1. TlSbSe₂ (C2/c, #15), neutral V_Sb, Sb-rich chemical potentials: ML-r2SCAN+rVV10 formation enthalpy 1.68 eV
2. MgCo₂S₄ (Fd3̄m, #227), neutral V_Co, Co-rich chemical potentials: ML-HSE formation enthalpy 3.56 eV